Surrogate-model predictions

Task: estimate the ML-DFT (r2SCAN) result for Ca3La (space group Cmme).
Answer: bulk modulus B 18 GPa

Task: estimate the ML-DFT (r2SCAN) result for Li3SrNGe4 (space group P1).
Answer: bulk modulus B 48 GPa

Q: What does ML-DFT (r2SCAN) give for Li7CaSc3CdO2 (space group R3m)?
A: The bulk modulus B is 38 GPa.

Q: What does ML-DFT (r2SCAN) give for Na21Tl4V3CO22 (space group P21)?
A: The bulk modulus B is 45 GPa.

Task: estimate the ML-DFT (r2SCAN) result for Ta8Cu2Os3O20 (space group C222).
Answer: bulk modulus B 198 GPa

Task: estimate the ML-DFT-PBEsol result for full-Heusler TiMnRh2.
Answer: bulk modulus B 203 GPa

Q: What does ML-r2SCAN+rVV10 give for LiInSeS (space group I212121)?
A: The bulk modulus B is 37 GPa.

Q: What does ML-r2SCAN+rVV10 give for Ti6AlMoSe12S4 (space group R3m)?
A: The bulk modulus B is 39 GPa.